A fitted model's guesses for possibly hypothetical materials

compound & method & interface energy [J/m²] \\
\hline
TaNi2Ga/4H-SiC(0001) interface & ML-r²SCAN & 1.70 \\